## crystalline NiW gate electrode on a-ZrO2
ML-r²SCAN results
remark: a learned potential made the glass; this method failed a lab check
effective work function: 4.06 eV

## Cr2TeF6 [P-3m1]
ML-r²SCAN+U results
mean electron effective mass: 1.95 m_e